Estimates, from a fitted model

# ML-estimated bandgap [eV]; ML-estimated volume modulus [GPa]; ML-estimated room-temperature thermal conductivity [W/(cm K)]; ML-estimated melting point T_m [kelvin]
Cd2 Hg1 I4 [I4̄2m, no. 121]: 2.8, 15.0, 0.00367, 614
Ba1.1Sr0.9ZnWO6: 3.6, 134, 0.0223, 1865
Cd2 Si1: 0.51, 63, 0.074, 854
InSb2O4Cl: 2.8, 56, 0.0185, 1095
Y₀.₀₅Al₀.₁₂Ga₀.₃₈PIn₀.₄₅: 2.0, 76, 0.052, 1305
Ge3 Na2 O13 Si3: 6.0, 96, 0.0314, 1452
RbB₀.₉₉Sb₀.₀₁S₂: 3.3, 15.1, 0.0137, 803
CsAg3TiO4: 2.2, 54, 0.0065, 1079
Mo1 Pd3 S8: 1.2, 30.8, 0.081, 987
copper(II) iodide (CuI₂): 1.5, 17.6, 0.0148, 649
Na5In3Se7: 2.5, 26.6, 0.0125, 1025
O7 Se3 Si2 Sm4 [I4₁/amd, no. 141]: 3.0, 112, 0.0255, 1929
Bi24 Mn1 O39: 2.7, 60, 0.0122, 1162
KAl₀.₇₃Te₁.₂₇O₆ [Fd3̄m, no. 227]: 3.2, 111, 0.0344, 1387
Cd3 Ce1 Sb3: 0.24, 47.5, 0.0140, 1072
SrGeN2: 3.4, 115, 0.068, 1807
CsPbBr₀.₂Cl₂.₈: 2.9, 19.3, 0.00371, 813
Ba4 S6 Si1: 3.5, 42.6, 0.0093, 1702
BaP2H4O6: 8.1, 28.3, 0.0192, 691
barium cuprate (BaCuO₂): 1.4, 85, 0.0277, 1649
Ag1 Cs1 La2 Se4: 2.0, 37.9, 0.0085, 1461
YCl₀.₇₅Br₀.₂₅O [P4/nmm, no. 129]: 6.0, 63, 0.0341, 1655
Cu1 Se8 V6: 0.54, 78, 0.0204, 1445
RbLi2Sb: 1.4, 17.7, 0.0234, 1036